crystal; symmetry; functional; high-frequency dielectric constant
LuBS3; P-62c; ML-PBE0; 4.58